Machine-learning estimates for known or invented materials (not simulated directly):

ML-r2SCAN+rVV10 run on Na2Ga2TeSe3 (space group C2), (011) surface, from the bulk band edges finished: ionization energy = 5.49 eV